Surrogate-model predictions for real and hypothetical materials.

With ML-HSE06, we obtain for Br6CaCeK in R3, rhombohedral an estimated band gap of 4.63 eV.

Calculations on Mo7NiO48Y16 in Pm, monoclinic with ML-HSE06 yield an estimated band gap of 2.02 eV.

Calculations on CaINa21O37Zr12 in Pm, monoclinic with ML-GW (G0W0@r²SCAN) yield an estimated band gap of 4.18 eV.

Calculations on MnN6Sn4 in F-43m, cubic with ML-HSE06 yield an estimated band gap of 0.84 eV.

With ML-HSE06, we obtain for Lu2O6Sr3 in C2/m, monoclinic an estimated band gap of 4.86 eV.

Calculations on Bi3K2Pt3 in P6_3/mcm, hexagonal with ML-HSE06 yield an estimated band gap of 0.00 eV.

With ML-HSE06, we obtain for F42K6Rb6Si3Sn4Sr in R-3m, rhombohedral an estimated band gap of 7.66 eV.

Calculations on Bi2Pb2Se5 in P-3m1, trigonal with ML-HSE06 yield an estimated band gap of 0.84 eV.

With ML-HSE06, we obtain for Ge3Hf in Cmcm, orthorhombic an estimated band gap of 0.00 eV.

With ML-HSE06, we obtain for Ca8O18PV3 in P-4m2, tetragonal an estimated band gap of 4.58 eV.

With ML-HSE06, we obtain for CuO16Pr2TlW4 in P1, triclinic (remark: 4f levels left out) an estimated band gap of 2.75 eV.

Calculations on Sb3Sc in I4/mmm, tetragonal with ML-HSE06 yield an estimated band gap of 0.00 eV.

With ML-HSE06, we obtain for F7Sr2Y in P2_1, monoclinic an estimated band gap of 9.17 eV.

With ML-HSE06, we obtain for Cl5LiNa2Zn in I4/mcm, tetragonal an estimated band gap of 5.67 eV.

With ML-HSE06, we obtain for CaMo2Se4Te2 in Cm, monoclinic an estimated band gap of 1.02 eV.

With ML-HSE06, we obtain for SrPt4Bi in F-43m an estimated band gap of 0.00 eV.

Calculations on CsRbSTe in P3m1, trigonal with ML-HSE06 yield an estimated band gap of 1.83 eV.

With ML-HSE06+D3, we obtain for AgAlP2Se6 in P-31c, trigonal an estimated band gap of 2.14 eV.

With ML-DD-r²SCANH with spin-orbit coupling, we obtain for Al4SeTe3 in Pmm2, orthorhombic an estimated band gap of 1.86 eV.

With ML-HSE06, we obtain for CdHgSe2 in P-4m2, tetragonal an estimated band gap of 0.63 eV.

With ML-HSE06, we obtain for F7FeMgTl in P321, trigonal an estimated band gap of 2.33 eV.

With ML-HSE06, we obtain for H21C25N3O10 in P2_1, monoclinic an estimated band gap of 3.10 eV.

With ML-HSE06, we obtain for Se3TeZn4 in I-42m, tetragonal an estimated band gap of 2.24 eV.

Calculations on I6Na2Se in P4/mmm, tetragonal with ML-HSE06 yield an estimated band gap of 1.64 eV.